# Learned estimates of DFT results for materials that may not exist (not calculations)

With ML-DFT-r2SCAN, we obtain for the Mn3Cu2(001) surface in I4/mmm a vacuum work function of 4.1 eV.
With ML-DFT-r2SCAN, we obtain for the (10-17) surface of Hf2BTe in R-3m a vacuum work function of 4.1 eV.
Calculations on the BaPd4Ge4(231) surface in I4/m with ML-DFT-r2SCAN yield a vacuum work function of 3.8 eV.
Calculations on the Y5MgSn4(001) surface in I4/m with ML-DFT-r2SCAN yield a vacuum work function of 3.9 eV.
Calculations on the Lu2Pd3La(10-14) surface in R-3m with ML-DFT-r2SCAN yield a vacuum work function of 3.1 eV.
Calculations on the (01-15) surface of Ba2ScFe2GeC in R-3m with ML-r²SCAN+rVV10 yield a vacuum work function of 2.6 eV.
With ML-DFT-r2SCAN, we obtain for the Hf6Ta9Al3Ni2C10(0001) surface in P-3m1 a vacuum work function of 4.3 eV.
With ML-DFT-r2SCAN, we obtain for the Ti2AuC(010) surface in Cmcm a vacuum work function of 4.8 eV.
Calculations on the (210) surface of Al6NiPt in Pm-3 with ML-DFT-r2SCAN yield a vacuum work function of 4.3 eV.
Calculations on the Er3CSe2(10-10) surface in P-3m1 with ML-DFT-r2SCAN yield a vacuum work function of 3.4 eV.
Calculations on the (100) surface of Mg3Rh3Si8 in F-43m with ML-DFT-r2SCAN yield a vacuum work function of 4.3 eV.
With ML-DFT-PBEsol, we obtain for the cubic Laves phase SrPt2(331) surface a vacuum work function of 3.2 eV.
With ML-DFT-r2SCAN, we obtain for the (10-2) surface of PtBe4Al in C2/m a vacuum work function of 4.6 eV.
Calculations on the SrPd2Zn(105) surface in I4/mmm with ML-DFT-PBEsol yield a vacuum work function of 2.9 eV.
With ML-DFT-r2SCAN, we obtain for the Cr9Co3Pb12O44(01-12) surface in P-3m1 a vacuum work function of 5.7 eV.
With ML-DFT-r2SCAN, we obtain for the CeB12(111) surface in Fm-3m a vacuum work function of 4.6 eV.